Estimated by a model fitted to DFT

the Ti(0001)–ZnTiO3(0001) interface was studied in ML-r2SCAN+rVV10 (remark: this method failed a lab check: a work of adhesion's change between two substrates), where its W_sep equals 2.41 J m⁻².
P-3m1 SiTe2(0001) covered by I4/mmm In(110) was studied in ML-r2SCAN+rVV10, where its W_sep equals 0.67 J m⁻².
Fm-3m K2O(111) covered by P6_3/mmc Cd(10-10) was studied in ML-r2SCAN+rVV10 (remark: this method failed a lab check: work of separation), where its W_sep equals 0.48 J m⁻².
Within ML-r2SCAN+rVV10, Fm-3m Co(111) on Pnma BaSi2O5(100) (remark: this method failed a lab check: work of separation) is found to have a W_sep of 0.32 J m⁻².
Fm-3m Li3Sb(111) covered by P6/mmm NbB2(0001) was studied in ML-r2SCAN+rVV10 (remark: this method failed a lab check: work of separation), where its W_sep equals 1.65 J m⁻².
Within ML-r2SCAN+rVV10, R-3m PdCoO2(0001) on P2/c ScTaO4(110) (remark: this method failed a lab check: work of separation) is found to have a W_sep of 1.82 J m⁻².
Within ML-r2SCAN+rVV10, I4/mmm NbGa3(112) covered by Pm-3m TiTc(110) is found to have a W_sep of 4.22 J m⁻².
Within ML-r2SCAN+rVV10, C2/c YNbO4(010) covered by I4/mmm TiGa3(112) (remark: this method failed a lab check: work of separation) is found to have a W_sep of 1.11 J m⁻².
Within ML-r2SCAN+rVV10, P-3m1 Co2AlSi2(0001) on I-42d CuGaSe2(101) (remark: this method failed a lab check: work of separation) is found to have a W_sep of 1.25 J m⁻².
Within ML-r2SCAN+rVV10, C2/m BiSe2(10-1) covered by Fm-3m Co2FeAl(111) (remark: this method failed a lab check: work of separation) is found to have a W_sep of 2.94 J m⁻².
Within ML-r2SCAN+rVV10, P42/mnm CrO2(100) on Pm-3m RuAl(100) is found to have a W_sep of 3.19 J m⁻².
P2_1/c Ba2Bi2O5(10-1) covered by P4_2/mnm TaO2(100) was studied in ML-r2SCAN+rVV10 (remark: this method failed a lab check: work of separation), where its W_sep equals 0.47 J m⁻².